However they are worded, all statements below give machine-learned estimates of the named method's results, not calculations or measurements. Some random noise has been added.

The ML-HSE06 prediction for the capture energy (drop in energy on adding one neutral interstitial to the neutral cluster) of Si (Fd-3m) containing the B interstitial attached to a monovacancy with four Al substituted in its first shell is about 3.56 eV.
ML-HSE06 puts the binding energy (separated minus paired, all defects neutral) for germanium containing Ca on the Ge sublattice and Ba occupying one Ge site as nearest neighbours at 2.83 eV.
In the ML-HSE06 description of a vacancy left by a missing As atom and Bi at a site normally held by As side by side in BAs (F-43m), the neutral-state binding energy is 0.4 eV.
For the interface segregation energy for S on a host lattice site at the boundary between Si(001) and a film of BaSi6 (remark: an idealized interface), the ML-r2SCAN value is about -3.5 eV.
For the work of separation after relaxation of Rh(111) in contact with rutile-type IrO2(101) across an interface containing H at an areal density of 8.2 nm^-2 (remark: this method has passed no lab check, and failed one on pairs that react), ML-r2SCAN+rVV10 yields 2.15 J/m2.
This section concerns CuAu(101) on Li3PO4(110) (lithiophosphate structure) with S at 13.0 atoms per nm² between them (remark: not checked against measurements), whose work of separation in ML-r2SCAN is about 0.04 J/m2.
Within the ML-r2SCAN approximation, the best-site segregation energy (interface minus semiconductor interior) for the amorphous Ta0.7Ga0.3O2.2/Si(001) interface with In on a host lattice site (remark: an idealized interface; a learned potential made the glass) takes the value 0.1 eV.
Q: What is the ML-r2SCAN interface segregation energy (lowest-energy interface site minus semiconductor bulk site) for one Be atom in place of a host Si atom at the boundary between SiGe(110) and a film of ErS (remark: an idealized interface)? A: about -0.75 eV.
Note on the nearest-neighbour pair of the Al interstitial and Ba substituting for La in hexagonal La2O3: defect binding energy (pair and separate parts all uncharged, positive means bound) with ML-HSE06 is 4.7 eV.
In the case of the C-on-N substitution as a nearest neighbour of a single Al interstitial in BN (P63/mmc), the binding energy (drop in energy from two distant neutral defects to one neutral pair) from ML-HSE06 is 5.1 eV.
As for the Au(111)-on-LaScO3(001) (orthorhombic perovskite structure) interface carrying F at a dose of 1.1e15 cm^-2 (remark: this method failed a lab check: a work of adhesion's change between two substrates), the relaxed separation work with ML-r2SCAN+rVV10 comes out at 1.0 J/m2.
Question: For one Nb atom in an interstitial position adjacent to one Bi atom in place of a host Si atom in 4H-SiC, what is the pair binding energy (energy of the isolated neutral defects minus that of the neutral pair) in ML-HSE06? Answer: about 0.8 eV.
The ML-r2SCAN interfacial segregation energy for Al at a site normally held by Ge at the Rh2Ge (Co2Si type)/Ge(111) interface (remark: an idealized interface) is about -1.0 eV.
The value we adopt for the ML-r2SCAN relaxed work of separation (impurity left on the energetically preferred surface) of Cu(111) on Pd2Si(10-11) (Fe2P structure) with Si at 12.9 atoms per nm² between them (remark: not checked against measurements) is 1.8 J/m2.
For substitutional Sn on the Ge site at the Ge(001) face beneath a layer of MoSi2 (remark: an idealized interface), ML-r2SCAN gives the segregation energy (negative when the best interface site is more stable than a site inside the semiconductor) as about -0.4 eV.
The ML-r2SCAN+rVV10 relaxed separation work (lower of the values for leaving the impurity on the film or on the substrate) for a layer of Rh(001) on a substrate of ZrO2(100) (polar orthorhombic hafnia structure) with 11.7 H atoms per square nanometre sandwiched between them (remark: this method failed a lab check: a work of adhesion's change between two substrates) is 1.09 J/m2.
The ML-r2SCAN data give the dopant segregation energy (positive if the dopant prefers the semiconductor interior to every interface site) for N occupying one Si site at the alpha-FeSi2/Si(001) interface (remark: an idealized interface) as about -1.18 eV.
The predicted relaxed work of separation for the Pd(001)/W-ended W2B(001) (CuAl2 structure) stack with N at 6.5 atoms per nm² between the layers (remark: this method has passed no lab check, and failed one on pairs that react), using ML-r2SCAN+rVV10, is about 3.1 J/m².
